Estimates for ideal, clean interfaces

formula & method & remark & interface separation energy [J m⁻²] \\
\hline
MgSiAs$_2$ (101) grown on AlInP$_2$ (100) [zincblende (110)] & ML-predicted r2SCAN+rVV10 & - & 1.07 \\
Fm-3m TiN(100) on F-43m TiCoSb(100) & ML-predicted r2SCAN+rVV10 & this method failed a lab check: work of separation & 2.07 \\